compound  symmetry  system  functional  remark  transition level above valence band (+1/0) [eV]
LaV3O9  P21/m  Cl on O's site  ML-r2SCAN with HSE06 band edges  further charges may be stable  2.49
BeSi4S9  P42/mnm  S on Si's site  ML-r2SCAN+rVV10 with HSE06 band edges  further charges may be stable  0.89
hexagonal VAgO2  P6_3/mmc, #194  F incorporated on the O sublattice (F_O)  ML-r2SCAN with HSE06 band edges  further charges may be stable  1.24
NaCl-type potassium hydride  -  Sr incorporated on the K sublattice (Sr_K)  ML-r2SCAN with HSE06 band edges  further charges may be stable  4.30
CaAs2O6  P-31m  As vacancy  ML-r2SCAN with HSE06 band edges  further charges may be stable  1.84
monoclinic Zn3TeSe2  Cc, #9  Fe incorporated on the Zn sublattice (Fe_Zn)  ML-HSE06  further charges may be stable  0.21
monoclinic Sn2Be2As3P  C2, #5  Sb incorporated on the Sn sublattice (Sb_Sn)  ML-r2SCAN with HSE06 band edges  further charges may be stable  1.01
tetragonal GaZn2AgS4  I-42m, #121  vacant Ga site (Va_Ga)  ML-r2SCAN with HSE06 band edges  further charges may be stable  0.82
orthorhombic NdPS  Pnma, #62  N incorporated on the S sublattice (N_S)  ML-DD-RSH-CAM  further charges may be stable; 4f levels left out  0.17
tetragonal Sr4SbAsSe  I4mm, #107  O incorporated on the As sublattice (O_As)  ML-HSE06  further charges may be stable  1.33
BiPO4  I41/a  Br on O's site  ML-HSE06  further charges may be stable  3.95
triclinic In2ZnSe2S2  P1, #1  Al incorporated on the Zn sublattice (Al_Zn)  ML-HSE06  further charges may be stable  2.17
cubic Zn3MgS4  P-43m, #215  Ni incorporated on the Mg sublattice (Ni_Mg)  ML-HSE06  further charges may be stable  0.28
trigonal Zn2BaN2  P-3m1, #164  C incorporated on the N sublattice (C_N)  ML-r2SCAN with HSE06 band edges  further charges may be stable  0.44
monoclinic Ta2Cd4O9  C2, #5  Te incorporated on the O sublattice (Te_O)  ML-r2SCAN with HSE06 band edges  further charges may be stable  1.94
rhombohedral InSc3O6  R-3, #148  O interstitial (O_i)  ML-HSE06  further charges may be stable  0.80
monoclinic Bi2Si4O11  C2/c, #15  N incorporated on the O sublattice (N_O)  ML-HSE06  further charges may be stable  0.57
cubic Na2KP  Fm-3m, #225  Ba incorporated on the K sublattice (Ba_K)  ML-r2SCAN with HSE06 band edges  further charges may be stable  1.82
trigonal Zn2SrBaO2Se2  P3m1, #156  Al incorporated on the Zn sublattice (Al_Zn)  ML-HSE06  further charges may be stable  3.11
Cs3ClO5  Cmcm  O vacancy  ML-DD-RSH-CAM  further charges may be stable  3.32
monoclinic AlSb7Te12  C2/m, #12  Al interstitial (Al_i)  ML-HSE06  further charges may be stable  0.51
orthorhombic MoSnS4  Cmm2, #35  H interstitial (H_i)  ML-r2SCAN+rVV10 with HSE06 band edges  further charges may be stable  0.82
monoclinic Al2CaBa2P4  C2/m, #12  La incorporated on the Ca sublattice (La_Ca)  ML-HSE06  further charges may be stable  0.99
trigonal CdCaS2  P3m1, #156  In incorporated on the Cd sublattice (In_Cd)  ML-r2SCAN+rVV10 with HSE06 band edges  further charges may be stable  2.62
monoclinic TaSn2YN4  C2/m, #12  vacant Ta site (Va_Ta)  ML-DD-RSH-CAM  further charges may be stable  0.28
orthorhombic Sn2TaAtO6  Pbca, #61  Cl incorporated on the O sublattice (Cl_O)  ML-r2SCAN with HSE06 band edges  further charges may be stable  1.93
orthorhombic strontium hexafluorozirconate (SrZrF6)  Cmme, #67  vacant F site (Va_F)  ML-HSE06  further charges may be stable  7.77
monoclinic TiCu2Se3  C2/m, #12  H interstitial (H_i)  ML-r2SCAN with HSE06 band edges  further charges may be stable  0.66
tetragonal NaAsTe4  I-4, #82  Cl incorporated on the Te sublattice (Cl_Te)  ML-HSE06  further charges may be stable  0.61
trigonal Bi2AcO4At  P3, #143  O interstitial (O_i)  ML-DD-RSH-CAM  further charges may be stable  0.47
monoclinic V4CaS8  Cm, #8  Zn incorporated on the Ca sublattice (Zn_Ca)  ML-HSE06  further charges may be stable  0.20
TlGa3P4  P-43m  P on Tl's site  ML-r2SCAN with HSE06 band edges  further charges may be stable  1.13